According to ML-r²SCAN+rVV10, YRh$_2$(110)/SmSF(001) (remark: this method failed a lab check) has a work of separation of 1.83 J/m².
At the ML-r²SCAN+rVV10 level, Ti$_2$AlN(0001)/PbS(100) (remark: this method failed a lab check) shows a work of separation of 3.25 J/m².
At the ML-r²SCAN+rVV10 level, BaSe(100)/SnO(001) (remark: this method failed a lab check) shows a work of separation of 0.30 J/m².
According to ML-r²SCAN+rVV10, AlSb(110)/As$_2$Te$_3$(001) (remark: this method failed a lab check) has a work of separation of 0.48 J/m².
At the ML-r²SCAN+rVV10 level, NbIr$_3$(100)/hexagonal CdS(10$\bar{1}$0) (remark: this method failed a lab check) shows a work of separation of 2.26 J/m².
At the ML-r²SCAN+rVV10 level, YPt$_2$(110)/MgGeO$_3$(11$\bar{1}$) (remark: this method failed a lab check) shows a work of separation of 2.00 J/m².
At the ML-r²SCAN+rVV10 level, Fe$_3$Al$_2$Si$_3$(001)/CsF(100) (remark: this method failed a lab check) shows a work of separation of 0.83 J/m².
At the ML-r²SCAN+rVV10 level, Fm-3m Ni(111) on R-3m La2GeI2(0001) (remark: this method failed a lab check) shows a work of separation of 0.74 J/m².
At the ML-r²SCAN+rVV10 level, La$_2$SiO$_5$(10$\bar{1}$)/MgS(100), coincidence cell 2 (remark: this method failed a lab check) shows a work of separation of 0.74 J/m².
At the ML-r²SCAN+rVV10 level, Al(110)/La$_2$Si$_2$O$_7$(001) (remark: this method failed a lab check) shows a work of separation of 1.02 J/m².
According to ML-r²SCAN+rVV10, Li$_3$As(0001)/AlInP$_2$(100) [zincblende (110)], coincidence cell 2 (remark: this method failed a lab check) has a work of separation of 0.81 J/m².
At the ML-r²SCAN+rVV10 level, ferroelectric orthorhombic ZrO$_2$(100)/monoclinic BiVO$_4$(110) (remark: this method failed a lab check) shows a work of separation of 1.10 J/m².
At the ML-r²SCAN+rVV10 level, SiS$_2$(110)/Ir$_3$Ge$_7$(110) (remark: this method failed a lab check) shows a work of separation of 0.30 J/m².
According to ML-r²SCAN+rVV10, Pnma LaFeO3(100) on R-3c LaCuO3(11-20) (remark: this method failed a lab check) has a work of separation of 2.86 J/m².
According to ML-r²SCAN+rVV10, Au$_2$O$_3$(110)/AlF$_3$(10$\bar{1}$4) (remark: this method failed a lab check) has a work of separation of 1.34 J/m².
At the ML-r²SCAN+rVV10 level, P$_2$O$_5$(100)/cubic ZnS(110) (remark: this method failed a lab check) shows a work of separation of 0.18 J/m².
According to ML-r²SCAN+rVV10, TiAl$_3$(112)/BaMg$_2$Bi$_2$(0001) (remark: this method failed a lab check) has a work of separation of 1.20 J/m².
At the ML-r²SCAN+rVV10 level, Ca$_2$V$_2$O$_7$(001)/InGaAs$_2$(100) [zincblende (110)] (remark: this method failed a lab check) shows a work of separation of 0.48 J/m².
At the ML-r²SCAN+rVV10 level, P42/n Hf3Ge(110) on R-3 ZnSnF6(01-12) (remark: this method failed a lab check) shows a work of separation of 4.38 J/m².
According to ML-r²SCAN+rVV10, Ta$_2$O$_5$(111)/Ta$_2$C(0001) (remark: this method failed a lab check) has a work of separation of 2.72 J/m².
At the ML-r²SCAN+rVV10 level, BaSe$_3$(001)/GaAs(110) (remark: this method failed a lab check) shows a work of separation of 0.60 J/m².
According to ML-r²SCAN+rVV10, Y$_2$SiO$_5$(11$\bar{1}$)/CaTl$_2$Sb$_2$(0001) (P$\bar{3}$m1) (remark: this method failed a lab check) has a work of separation of 0.65 J/m².
According to ML-r²SCAN+rVV10, K(100)/Cu$_2$GeTe$_3$(121) (remark: this method failed a lab check) has a work of separation of 1.15 J/m².
At the ML-r²SCAN+rVV10 level, CuAu(001)/GaAs(111)A, coincidence cell 2 (remark: this method failed a lab check) shows a work of separation of 2.15 J/m².